Estimates, from a fitted model

Columns: ML-estimated fundamental band gap [eV]; ML-estimated shear modulus [GPa]
Rb1.82Na0.18AgBiBr6 [Fm-3m]: 2.1, 8.2
Pr2WSe6: 0.9, 24.7
Hg3Ag6Ge4S12: 2.0, 16.2
Rb2SnGeBr6: 2.1, 6.9
AgBi3Se5: 0.38, 16.4
NdVO0.8S3.2: 1.5, 23.8
ScH3: 2.4, 59
FeAlO5As0.03P0.97: 4.0, 41.7
BaPrCuSe3: 1.9, 25.4
TiNO: 1.7, 99
Hg0.4Cu0.6O: 1.6, 23.3
Rb2CuSb3Se6: 1.2, 11.9
As0.44P0.56: 0.22, 21.7
Sc0.77Fe1.23TiO5: 2.0, 71
Te2SbBi0.95Br0.05S: 0.36, 18.6
AlN0.9O0.1: 5.7, 117